Estimated by a model fitted to DFT

Formula	Method	Remark	W_sep [J m⁻²]
orthorhombic Ag5SbS4(110) with a rhombohedral SrSn2As2(0001) overlayer	ML-estimated r²SCAN+rVV10	this method failed a lab check: work of separation	0.45
I-4 Ti3Ge(101) on Cmc21 Si2N2O(100)	ML-estimated r²SCAN+rVV10	this method failed a lab check: work of separation	3.8
CuAl2-structured Ta2Si(101)/Ni(001) interface	ML-estimated r²SCAN+rVV10	this method has passed no lab check, and failed one on pairs that react	4.86
cubic LiAlGe(110) with a monoclinic Co2Al9(001) overlayer	ML-estimated r²SCAN+rVV10	this method failed a lab check: work of separation	1.81